cubic BaSnO3 (110)/cubic LaAlO3 (110)
functional: ML-r2SCAN+rVV10 with HSE06 band edges
valence band discontinuity ΔEv (positive if higher in the film): -0.33 eV

Y4Al6O15 (C2/c)
functional: ML-hybrid DFT (HSE06)
E_f: -3.38 eV per atom

I4/mcm CoSn2(101) on I-42d AgInTe2(110)
functional: ML-r2SCAN+rVV10 with HSE06 band edges
remark: this method failed a lab check
electron Schottky barrier: 0.18 eV

BaAgAs3O9 (P212121), neutral Ba vacancy, Ba-rich
functional: ML-DFT (r2SCAN)
E_f: 9.77 eV

La2Au4Ga3Al (100) surface (P-4m2)
functional: ML-DFT (r2SCAN)
WF: 4.00 eV

amorphous Sb26Ga21As8Te45
functional: ML-hybrid DFT (HSE06)
remark: a learned potential made the glass
predicted electronic band gap ignoring tail states: 1.41 eV

Ti2MnFe (P4/mmm), neutral point defect Va_Mn, at the Mn-rich extreme
functional: ML-DFT (r2SCAN)
E_f: 1.75 eV

monolayer phosphorene contacted by Cu (100)
functional: ML-r2SCAN+rVV10
work of adhesion W_adh for rigid separation: 1.61 J/m^2

As4TeO7 (F-43m), (110) surface
functional: ML-DFT (r2SCAN)
valence band maximum below the vacuum level: 6.39 eV

monoclinic Ir4Si5 (001) with an orthorhombic NiGe (001) overlayer
functional: ML-r2SCAN+rVV10
remark: this method failed a lab check
interfacial work of separation: 2.73 J/m^2

amorphous Hf66Zn34 oxide
functional: ML-DFT (r2SCAN)
remark: a learned potential made the glass
εs: 18.1

V2PtC (P63/mmc), platinum diffusion via vacancies, path: the easiest
functional: ML-r2SCAN on a learned potential's paths
barrier height for migration: 1.68 eV